ML-HSE06 predicts that K2HfS3 [Cmcm] has an estimated band gap of 2.70 eV.
ML-r²SCAN gives amorphous Fe77Y23 (remark: a learned potential made the glass) a formation energy of 0.12 eV/atom.
ML-r²SCAN gives the Y–Ta exchange defect in cubic YTa<sub>2</sub>In<sub>2</sub>Ga<sub>2</sub> [F-43m] (charge: 0) an energy to exchange two nearby atoms of 1.07 eV.
ML-r²SCAN predicts that Y<sub>5</sub>Sn<sub>3</sub> deposited on ZnO(10-10) has an interface energy of -3.82 J/m².